Likewise, Be3 Ge3 Mn4 O12 S1 possesses an ML-estimated average volume per atom of 12.14 Å³.
Hint: Os2 Se7 Zn2 has an ML-estimated band gap of 0.50 electronvolts.
Quick answer: Mg0.25Cd0.75As2.92 has a room-temperature ML-estimated heat of formation of -0.06 eV/atom.
RT ML-estimated characteristic Debye temperature of Yb2Co2Pb (P42/mnm): 190 K
ML-estimated formation enthalpy per atom [magnesium azide] = 0.27 eV per atom
Bi2 F8 Hg3 Te2 (RT): ML-estimated bandgap = 1.82 eV
Right, the ML-estimated elastic constant C11 of GaBiSe3 is 64 GPa.
At room temperature the ML-estimated high-frequency dielectric constant of Al1 O3 P1 is approximately 2.7.